Values estimated by a neural network for real and hypothetical materials:

Compound	Method	Remark	Barrier height Φ<sub>Bn</sub> [eV]
nickel (111) contact to monolayer zirconium trisulfide	ML-r²SCAN+rVV10 with HSE06 band edges	this method failed a lab check	0.25
titanium (11-20) contact to monolayer lead iodide	ML-r²SCAN+rVV10 with HSE06 band edges	this method failed a lab check	1.17
vanadium diselenide contact to monolayer germanium monosulfide	ML-r²SCAN+rVV10 with HSE06 band edges	this method failed a lab check	1.90
hafnium ditelluride contact to monolayer MoSSe (S side down)	ML-r²SCAN+rVV10 with HSE06 band edges	this method failed a lab check	0.50
silver (100) contact to monolayer zirconium trisulfide	ML-r²SCAN+rVV10 with HSE06 band edges	this method failed a lab check	0.09
monolayer InSe on Cd(10-10)	ML-r²SCAN+rVV10 with HSE06 band edges	this method failed a lab check	0.14
monolayer h-BN on PdBi2	ML-r²SCAN+rVV10 with HSE06 band edges	this method failed a lab check	2.48
iridium ditelluride contact to monolayer MoSSe (S side down)	ML-r²SCAN+rVV10 with HSE06 band edges	this method failed a lab check	0.57